{"formula": "monolayer BiOCl on Ru(10-11)", "xc": "ML-r2SCAN+rVV10 with HSE06 band edges", "remark": "this method failed a lab check", "electron Schottky barrier [eV]": -0.3}
{"formula": "Na2AuSb", "sg": "Cmcm, no. 63", "case": "Mg_{Na} center, optimal growth conditions for forming the defect", "xc": "ML-r2SCAN+rVV10 with HSE06 band edges", "remark": "further charges may be stable", "E_form (E_F at midgap) [eV]": 0.4}
{"formula": "tetragonal KN3(112)/tetragonal HfO2(100) stack", "xc": "ML-r2SCAN+rVV10", "remark": "this method failed a lab check", "work of separation (WoS) [J/m^2]": 1.0}
{"formula": "amorphous ZnO-In2O3-SnO2 (molar ratio 55.1:19.8:25.1)", "xc": "ML-r2SCAN+rVV10", "remark": "a learned potential made the glass", "Young's modulus E [GPa]": 107}
{"formula": "1L-HfSe2/TaN(110) interface", "xc": "ML-r2SCAN+rVV10", "ideal work of separation (unrelaxed) [J/m^2]": 1.6}
{"formula": "film of Li(110) on MgF2(110)", "xc": "ML-r2SCAN+rVV10 with HSE06 band edges", "electron Schottky barrier [eV]": 1.6}
{"formula": "amorphous Ge9Sb29P6Te56 (at.%)", "xc": "ML-r2SCAN+rVV10", "remark": "a learned potential made the glass", "Young's modulus E [GPa]": 22}
{"formula": "Sr3In2O5Cl2", "sg": "R-3, no. 148", "case": "300 K", "xc": "ML-DFT-r2SCAN", "κ_L (isotopically pure) [W m⁻¹ K⁻¹]": 2.4}
{"formula": "β-Ga2O3(001) contacted by ZrIr3", "xc": "ML-DFT-r2SCAN", "γ_int [J/m^2]": 0.9}
{"formula": "Na3ZnCr3CuTe3F12", "sg": "P2/m, no. 10", "xc": "ML-DFT-r2SCAN", "remark": "without LO-TO splitting", "highest-frequency Γ mode without LO–TO splitting [1/cm]": 512}
{"formula": "HfPdAs", "sg": "P-62m", "xc": "ML-DFT-r2SCAN", "mean linear CTE at 300 K [ppm/°C]": 13}
{"formula": "Cu6AuAl", "sg": "P-6m2, no. 187", "xc": "ML-DFT-r2SCAN", "E_f [eV atom⁻¹]": -0.1}